formula  space group  theory  refractive index at 589 nm
CaMg2PN  P4/mmm  ML-r2SCAN shifted to the HSE06 gap  3.1
Ga3GdS6  P21/m, monoclinic  ML-r2SCAN shifted to the HSE06 gap  2.8
ZnBeSi2As4  I-4, tetragonal  ML-r2SCAN shifted to the HSE06 gap  3.6
barium metavanadate (BaV2O6)  C2/c, monoclinic  ML-r2SCAN shifted to the HSE06 gap  2.0
ZrHf3Sr4O12  Pbcn, orthorhombic  ML-r2SCAN shifted to the HSE06 gap  2.0
Re2W5O22  C2, monoclinic  ML-r2SCAN+U shifted to the HSE06 gap  2.4
KPb2P5O15  Pc  ML-r2SCAN shifted to the HSE06 gap + SOC  1.7
Zn2TiWO6  R3  ML-r2SCAN+U shifted to the HSE06 gap  2.4
PtSrH2Br8  P-1, triclinic  ML-r2SCAN+rVV10 shifted to the HSE06 gap  2.4
CdAg2GeS4  P63/mmc, hexagonal  ML-r2SCAN shifted to the HSE06 gap  2.7
NaBa4(PO4)3  P-1  ML-r2SCAN shifted to the HSE06 gap  1.7
VRbNa2Cl6  Fm-3m, cubic  ML-r2SCAN+U+rVV10 shifted to the HSE06 gap  1.7
Mn4H17P9O23  P1  ML-r2SCAN+U shifted to the HSE06 gap  1.6
Sc3CsO5  P-6m2, hexagonal  ML-r2SCAN shifted to the HSE06 gap + SOC  2.0
Tl2SO2Cl4  C2/m, monoclinic  ML-r2SCAN+rVV10 shifted to the HSE06 gap  2.1
BaSrMg2H8  I-4  ML-r2SCAN shifted to the HSE06 gap  2.0